Machine-learning estimates for known or invented materials

Formula & Symmetry & System & Theory & Remark & Result \\
\hline
AlAuO$_3$(0 1 0) & Fmmm & - & ML-r2SCAN & - & surface energy per unit area 0.51 J/m2 \\
Co$_2$MgP$_2$(1 1 2) & I4/mmm & - & ML-r2SCAN & - & workfunction 4.56 eV \\
Al$_{0.375}$Ga$_{0.625}$Sb/In$_{0.5625}$Ga$_{0.4375}$Sb grown on InP(001) & - & - & ML-HSE06 + spin-orbit coupling & this method failed a lab check & conduction band offset of In$_{0.5625}$Ga$_{0.4375}$Sb with respect to Al$_{0.375}$Ga$_{0.625}$Sb -0.37 eV \\
Rb$_2$PtS$_2$(011) [Immm]/GaAs(111)B [F$\bar{4}$3m] heterostructure & - & - & ML-r2SCAN+rVV10 with HSE06 band edges & - & valence band offset of Rb$_2$PtS$_2$ with respect to GaAs -0.86 eV \\
Br$_5$CsMnTl$_2$ & I4/mcm & - & ML-r2SCAN+U+rVV10 & - & formation enthalpy -1.30 eV atom⁻¹ \\
La$_{0.5}$Y$_{0.5}$ScO$_3$/NaTaO$_3$ grown on NdScO$_3$(001) & - & - & an ML model of a dielectric-dependent hybrid + spin-orbit coupling & this method failed a lab check & valence band offset of La$_{0.5}$Y$_{0.5}$ScO$_3$ with respect to NaTaO$_3$ 0.00 eV \\
AtNpO(1 0 1) & P4/nmm & from the bulk band edges & ML-HSE06 & - & IP 4.86 eV \\
Si(001)/Nb$_3$Ga$_2$ interface & - & - & ML-r2SCAN with HSE06 band edges & this method failed a lab check & electron injection barrier 0.33 eV \\
O$_{16}$Sn$_7$Ti & Immm & In dopant on a Sn site & an ML model of the study of a defect (r2SCAN, against HSE06's band edges) & further charges may be stable & ΔE$_f$ of the defect at midgap under optimal growth conditions for its formation 1.04 eV \\
AuZr on top of a-HfO$_2$, with 7 O/nm² at the interface & - & - & ML-r2SCAN & a learned potential made the glass & work of separation W$_{sep}$ without relaxation 4.03 J/m2 \\
CdTe$_2$Zn & Cm & Li dopant on a Cd site & ML-HSE06 & further charges may be stable & acceptor ionization energy (0/-) 0.04 eV \\
HoRh(110) [Pm$\bar{3}$m]/CaPdF$_6$(01$\bar{1}$2) [R$\bar{3}$] interface & - & - & ML-r2SCAN+rVV10 with HSE06 band edges & this method failed a lab check; 4f levels left out & electron injection barrier 0.87 eV \\